Neural-network predictions for possibly hypothetical materials (not first-principles results)

Task: estimate the ML-DFT-r2SCAN result for Ni2In3 on top of Si(111), with interfacial Ca.
Answer: interfacial energy per unit area (γ_int) 0.32 J m⁻²

Q: What does ML-DFT-r2SCAN give for a dilute Mn impurity in Al (P6_3/mmc, #194)?
A: The ΔH_sol (elemental solute reference) is -0.52 eV.

Q: What does ML-DFT-r2SCAN give for the (101) surface plane of C6Sc4SeSi19 (P-4, #81)?
A: The electron work function is 4.44 eV.

Task: estimate the ML-r2SCAN+rVV10 result for ZrSe2 monolayer in contact with Au(100).
Answer: unrelaxed work of separation W_sep 0.75 J m⁻²

Task: estimate the ML-r2SCAN+rVV10 result for the (112) surface of Y4As3Te (Pmmm).
Answer: electron work function 3.30 eV

Task: estimate the ML-r2SCAN with HSE06 band edges result for HfPd3 on AlGaN2(000-1) (remark: this method failed a lab check).
Answer: electron Schottky barrier 2.16 eV

Q: What does ML-DFT-r2SCAN give for Na3OPSe3 (Cmc2_1, #36)?
A: The ε(0) is 7.7.

Task: estimate the ML-DFT-r2SCAN result for Cs2O25Sn9Zr3 (P-1, #2).
Answer: clamped-ion dielectric permittivity ε(∞) 3.47

Task: estimate the ML-r2SCAN+U result for FeInLa4O11V (Amm2, #38).
Answer: effective mass of a hole (m*_h) 14.1 m₀

Q: What does ML-DFT-r2SCAN give for LiMnO9P3 (P2_12_12_1, #19) (calculated at 300 K)?
A: The isotopically pure lattice thermal conductivity is 1.75 W/(m·K).

Q: What does ML-DFT-HSE06 give for Sr2Tm10GaBi11 (Pmn21) (remark: 4f levels left out)?
A: The estimated band gap is 0.00 eV.

Q: What does ML-r2SCAN with HSE06's shift give for melt-quenched amorphous 62.1SiO2·14.9Al2O3·11.5SrO·11.5CaO (remark: a learned potential made the glass; this method failed a lab check)?
A: The estimated optical band gap E_g from the Tauc plot is 6.55 eV.